Calculated results with some random noise added

| crystal | space group | case | functional | thermodynamic 0/-2 level above the valence band [eV] |
|---|---|---|---|---|
| polar orthorhombic HfO2 | Pca21 | H_i-H_i pair | approximate HSE06 | 4.26 |